Machine-learning estimates, not calculations

{"compound": "NiSb (0001)/Tc (0001)", "method": "ML-r²SCAN+rVV10", "work of separation W_sep [J m-2]": 3.6}
{"compound": "ThNi2 (10-10)/La3TaO7 (100)", "method": "ML-r²SCAN+rVV10", "remark": "this method failed a lab check: work of separation", "work of separation W_sep [J m-2]": 1.52}
{"compound": "Hf (10-10)/Cu2MgSiSe4 (110)", "method": "ML-r²SCAN+rVV10", "remark": "this method failed a lab check: work of separation", "work of separation W_sep [J m-2]": 2.29}
{"compound": "Fd-3m YIr2(111) on P42/mnm RuO2(110)", "method": "ML-r²SCAN+rVV10", "work of separation W_sep [J m-2]": 3.76}
{"compound": "LuPd (110)/Li2S (110)", "method": "ML-r²SCAN+rVV10", "remark": "this method failed a lab check: work of separation", "work of separation W_sep [J m-2]": 0.94}
{"compound": "CdSnP2 (110)/GaAs (110)", "method": "ML-r²SCAN+rVV10", "work of separation W_sep [J m-2]": 1.66}
{"compound": "Fm-3m Ag(110) on Fm-3m Ba2MgWO6(100)", "method": "ML-r²SCAN+rVV10", "remark": "this method failed a lab check: work of separation", "work of separation W_sep [J m-2]": 0.99}
{"compound": "P4/mmm TiAl(110) on Fm-3m ThN(100)", "method": "ML-r²SCAN+rVV10", "work of separation W_sep [J m-2]": 1.91}
{"compound": "Fm-3m Pt(100) on Pnma NiSi(001)", "method": "ML-r²SCAN+rVV10", "work of separation W_sep [J m-2]": 4.87}
{"compound": "CuAl (11-2)/Na3OCl (110)", "method": "ML-r²SCAN+rVV10", "remark": "this method failed a lab check: work of separation", "work of separation W_sep [J m-2]": 1.14}
{"compound": "bcc W (111)/ThRh3 (111)", "method": "ML-r²SCAN+rVV10", "work of separation W_sep [J m-2]": 4.5}
{"compound": "CsAgO (110)/KCl (100)", "method": "ML-r²SCAN+rVV10", "work of separation W_sep [J m-2]": 0.26}
{"compound": "TiRu (110)/Bi2Sn2O7 (110)", "method": "ML-r²SCAN+rVV10", "remark": "this method failed a lab check: work of separation", "work of separation W_sep [J m-2]": 2.52}
{"compound": "IrGe (101)/tetragonal MoO2 (001)", "method": "ML-r²SCAN+rVV10", "work of separation W_sep [J m-2]": 1.5}
{"compound": "I4/mmm In(110) on P4/mmm SrNb4O6(001)", "method": "ML-r²SCAN+rVV10", "work of separation W_sep [J m-2]": 0.87}
{"compound": "CuGaO2 (01-12)/Rh2S3 (100)", "method": "ML-r²SCAN+rVV10", "work of separation W_sep [J m-2]": 0.86}
{"compound": "Li (110)/MoB2 (01-12)", "method": "ML-r²SCAN+rVV10", "work of separation W_sep [J m-2]": 2.88}
{"compound": "CuAu (110)/Fe3C (010)", "method": "ML-r²SCAN+rVV10", "work of separation W_sep [J m-2]": 3.43}
{"compound": "V3Si (111)/SrZnO2 (001)", "method": "ML-r²SCAN+rVV10", "remark": "this method failed a lab check: work of separation", "work of separation W_sep [J m-2]": 2.53}
{"compound": "In4Te3 (010)/InTaO4 (110)", "method": "ML-r²SCAN+rVV10", "work of separation W_sep [J m-2]": 0.62}
{"compound": "AgCu2PS4 (010)/Cu2ZnSiS4 (010)", "method": "ML-r²SCAN+rVV10", "work of separation W_sep [J m-2]": 0.78}
{"compound": "SrZnO2 (101)/Ba2ZnAs2 (010)", "method": "ML-r²SCAN+rVV10", "work of separation W_sep [J m-2]": 0.87}
{"compound": "FeRh (110)/Sr (10-11)", "method": "ML-r²SCAN+rVV10", "work of separation W_sep [J m-2]": 2.06}
{"compound": "WSi2 (110)/YbIn (100)", "method": "ML-r²SCAN+rVV10", "work of separation W_sep [J m-2]": 2.51}